Approximate values from a learned model for real and hypothetical materials (not calculations):

a-In6Ge4Si5P85 by ML-r²SCAN+rVV10 (remark: a learned potential made the glass) -> E-modulus 43.9 GPa
amorphous Te86Bi14 oxide by ML-r²SCAN+rVV10 (remark: a learned potential made the glass) -> E-modulus 43.4 GPa
amorphous 60.1SiO2·26.6Al2O3·13.3Y2O3 by ML-r²SCAN+rVV10 (remark: a learned potential made the glass) -> E-modulus 96 GPa
Co81Sr8B11 metallic glass by ML-r²SCAN (remark: a learned potential made the glass; the modulus is about 15% above a fully relaxed glass's) -> E-modulus 110 GPa